Rough figures, taken from calculations and perturbed at random

## 2H-MoS2 (space group P63/mmc), Cl substituting for S and the Se-on-S substitution side by side
approximate HSE06 results
defect-pair binding energy for Cl_S(+1) + Se_S(0) → Cl_S–Se_S(+1): 0.03 eV

## HfZrO4 (space group Pc), first-neighbour pair formed by a single Y atom replacing Hf and one Ti atom in place of a host Hf atom, an ordered alloy
approximate HSE06 results
binding energy (positive if they attract) (Ti_Hf(0) + Y_Hf(-1) → Ti_Hf–Y_Hf(-1)): 0.51 eV

## α-Al2O3 (space group R-3c), Cl on O's site next to F on O's site
approximate HSE06 results
binding energy (positive if they attract) (between neutral defects): 2.66 eV

## zinc-blende InP (space group F-43m), complex of an empty P lattice site and a single In vacancy at nearest-neighbour separation
approximate HSE06 results
remark: v_In(0) can rearrange into a lower defect; the host may rearrange around v_In(0); v_In can rearrange into a lower defect
energy released by the reaction v_In(0) + v_P(+1) → v_In–v_P(+1): 1.65 eV

## 4H-SiC (space group P63mc), nearest-neighbor pair of carbon substituting for silicon and substitutional boron on the silicon sublattice
approximate HSE06 results
E_B (neutral): 0.38 eV

## BAs (space group F-43m), -3 state of B-site Ga with an adjacent B vacancy, zinc-blende
approximate HSE06 results
remark: The r2SCAN search in 216 sites also met a path whose top is at only about 3.4 eV
diffusion barrier (in all three dimensions): 3.22 eV

## o-HfO2 (space group Pca21), N_O-Sr_Hf pair
approximate HSE06 results
binding energy (positive if they attract) (N_O(+3) + Sr_Hf(-2) → N_O–Sr_Hf(+1)): 1.18 eV

## β-Si3N4 (space group P63/m), C_N-C_Si complex
approximate HSE06 results
binding energy of the pair in charge state -3: 0.25 eV

## rutile TiO2, nearest-neighbor pair of substitutional Nb on the Ti sublattice and Al in place of one Ti atom
approximate HSE06 results
remark: sensitive to the host's soft mode
transition level for +1/0 relative to the VBM: 0.4 eV

## CaF2 (space group Fm-3m), La_Ca-F_i complex
approximate HSE06 results
E(+1/0) − E_VBM: 1.77 eV

## germanium, nearest-neighbour pair of N substituting for Ge and the N-on-Ge substitution
approximate HSE06 results
binding energy, neutral complex from neutral partners: 2.21 eV

## diamond cubic Si, O interstitial next to one N atom in place of a host Si atom
approximate HSE06 results
binding energy of the 0 complex: 1.04 eV

## wurtzite GaN, F on N's site next to Li on Ga's site
approximate HSE06 results
binding energy associated with F_N(+2) + Li_Ga(-1) → F_N–Li_Ga(+1): 2.11 eV

## rhombohedral YOF, -4 state of vacancy-assisted Be on Y sites (with V_Y)
approximate r2SCAN results
remark: The guest and the vacancy have formal charges of one sign, so they may repel, and be kept together only by the definition; The lowest form's or the saddle's largest moves, in the smaller cell and then in HSE06, add up to over 0.8 Å, so HSE06's value is less sure
rate-limiting migration barrier (within the (0 0 1) plane): 1.82 eV

## monoclinic Ga2O3, complex of C on the O site and Mg replacing a Ga atom
approximate HSE06 results
remark: the host may rearrange around C_O–Mg_Ga(+1)
transition level above valence band (+2/+1): 2.75 eV

## monoclinic ZrO2, first-neighbour pair formed by substitutional N on the O site and the H interstitial
approximate HSE06 results
E_C − ε(0/-2): 1.04 eV